Surrogate-model predictions

We ran estimated HSE06 on a nearest-neighbor pair of interstitial F and a C_O substitution in polar orthorhombic HfO2 (remark: shallow levels aren't counted) and found that its 0/-1 thermodynamic level (from VBM) is 3.34 eV.
When Zr occupying one Al site and interstitial Li on neighbouring sites in sapphire (Al2O3) is calculated with ML-estimated HSE06 (remark: shallow levels aren't counted), the transition level above valence band (+1/0) is 6.36 eV.